MoIr/6H-SiC(0001) Schottky junction
functional: ML-r2SCAN with HSE06 band edges
remark: this method failed a lab check
Schottky barrier to the conduction band: 1.33 eV